Ba3SnO4 (space group Pmn21), Sr on Ba's site; an ML model of the study of a defect (r²SCAN, against HSE06's band edges, with one trapped carrier's self-interaction removed) (remark: further charges may be stable); ΔH_f of the defect at E_F = E_VBM + E_g/2 in its most favorable growth limit 0.06 eV
MnNd₂S₅Sn (space group I4/mcm), for T = 300 K; ML-r²SCAN; k_L (no isotope scattering) 0.93 W/(m K)
glassy Y₀.₆₄Sr₀.₂P₀.₁₆O₁.₅₆; ML-r²SCAN+rVV10 (remark: a learned potential made the glass); energy of formation -3.56 eV atom⁻¹
BeCoO2 (space group P3m1); ML-r²SCAN+U; bulk modulus 185 GPa